None of the values below was calculated or measured; each is a machine-learned estimate of what the named method would yield. Some random noise has been added.

ML-predicted HSE06 pairwise binding energy for Ni at an interstitial site directly beside the Zr-on-Ge substitution in Ge (Fd-3m) (remark: all defects neutral): 2.3 eV.
The ML-predicted HSE06 functional places the complex binding energy (sum of the two neutral formation energies minus that of the neutral pair) for an interstitial Au atom immediately neighbouring Ca at a site normally held by Si in SiGe (F-43m) at about 2.4 eV.
Our ML-predicted HSE06 estimate of the pair binding energy (neutral charge states, negative if unbound) for Bi substituting for S immediately neighbouring a single vanadium atom replacing Zn in ZnS is 3.24 eV.
ML-predicted HSE06 puts the pairwise binding energy for a single Sc interstitial next to Sc substituting for Ge in SiGe (remark: all defects neutral) at 2.1 eV.
Modelling an interstitial Ag atom at the junction of ZrGe (FeB type) and Ge(001) (remark: an idealized interface) with ML-predicted r2SCAN, one finds that the segregation energy per atom (most stable interface position minus a position inside the semiconductor) is -1.43 eV.
Estimated interfacial work of separation for Bi(0001) on NbO(110) (niobium monoxide structure) with 5.0 atoms/nm² of Mn between them (remark: not checked against measurements) (ML-predicted r2SCAN): 1.6 J/m².
